Task: estimate the ML-r2SCAN result for CoIr2Ga2 (space group P4/nmm).
Answer: imaginary part of the relative permittivity at 633 nm 21.6

Task: estimate the ML-r2SCAN result for YSrRhPt (space group Amm2).
Answer: imaginary part of the relative permittivity at 633 nm 19.3

Task: estimate the ML-r2SCAN result for Sc4PdAg3 (space group Pmmm).
Answer: imaginary part of the relative permittivity at 633 nm 6.1

Q: What does ML-r2SCAN give for CrVMo14 (space group Cmmm)?
A: The imaginary part of the relative permittivity at 633 nm is 31.8.